Machine-learning estimates, not calculations

| compound | functional | remark | work per unit area to separate the interface into two free surfaces [J m⁻²] |
|---|---|---|---|
| Zr(0001)/AlP(100) junction | surrogate r2SCAN+rVV10 | this method failed a lab check: work of separation | 2.97 |
| ThGe(100)/YMg(100) junction | surrogate r2SCAN+rVV10 | - | 1.98 |
| ZnRh2O4(111)/Ba4Ta2O9(0001) junction | surrogate r2SCAN+rVV10 | - | 1.73 |
| Nb(110)/ZrB12(110) junction | surrogate r2SCAN+rVV10 | - | 4.92 |
| AlB2-type YSi2(10-11)/PrOCl(001) junction | surrogate r2SCAN+rVV10 | this method failed a lab check: work of separation | 0.3 |
| P63mc CdS(10-10) on Fm-3m AgBr(100) | surrogate r2SCAN+rVV10 | - | 0.57 |
| SrMg(111)/Nb2C(100) junction | surrogate r2SCAN+rVV10 | - | 2.89 |
| I4/m Ti4O5(100) on I41/amd Mo2N(001) | surrogate r2SCAN+rVV10 | - | 2.99 |
| Fm-3m PaN(111) on P63/mmc Pt2B(10-10) | surrogate r2SCAN+rVV10 | - | 4.6 |
| TiC(100)/BeO(10-10) junction | surrogate r2SCAN+rVV10 | this method failed a lab check: work of separation | 0.7 |
| P6222 NbSi2(0001) on I4/mmm Ba2SnO4(001) | surrogate r2SCAN+rVV10 | this method failed a lab check: work of separation | 1.25 |
| Fm-3m Co(110) on P42/mnm CoGa3(001) | surrogate r2SCAN+rVV10 | - | 3.72 |